According to ML-DFT-r2SCAN, the neodymium molybdenum rhodium oxide NdMoRh3O7 [Pmmm] has a V/N of 11.9 Å^3/atom.